Estimates, from a fitted model

Columns: ML-estimated lattice thermal conductivity [W/(m K)]; ML-estimated energy of formation [eV/atom]; ML-estimated atomic volume Ω [Å³]
Rb3Pr3V4S16 (space group P-1, triclinic) | 1.07 -1.46 25.6
Sr3PrInSe6 | 0.83 -1.88 27.8
Ba0.9016Mn0.0184Fe4Sb12.04 | 1.92 -0.20 23.0
ReSeO | 20.8 -0.93 15.30
Ru0.88Ir0.12Se2 (space group Pa-3, cubic) | 10.3 -0.55 17.52
Eu0.96Ru4Te11.64Se0.3 | 2.47 -0.48 25.3
RbBa4Bi3O | 0.74 -1.40 38.2
La0.89Cr4Sb11.8998As0.1202 (space group Im-3, cubic) | 1.55 -0.24 23.7
V4SiAs2 (space group I4/mcm, tetragonal) | 8.2 -0.60 14.36
Ca3GaSb3 | 1.29 -0.92 29.4
CuGa0.2Al0.8Te2 | 5.3 -0.44 27.0
Cd6P8Sr5Zn | 2.10 -0.80 24.1
KGeAsS5 | 1.06 -0.60 25.5
CoSi0.95Ge0.05 | 7.8 -0.47 11.14
Sc0.05Sn3Ti0.95 | 1.98 -0.29 22.2
KSbTe2 | 0.69 -0.56 35.5
AlCa3Sb3 | 1.44 -0.95 29.6
Mn0.0376Sr0.9024Fe4Sb12.08 | 1.68 -0.19 22.7
Ba3TbIr0.06Ru1.94O9 | 2.21 -2.55 14.44
Cu0.9Ni0.1As | 1.91 -0.07 16.05
Ge2Cr | 3.52 -0.04 14.39
Ca0.9408Eu0.0392Fe4Sb12.08 | 1.56 -0.19 22.5
Cu0.75Ag0.25InTe2 | 2.20 -0.32 30.3
Cr0.28Mn0.72S | 3.34 -0.96 18.44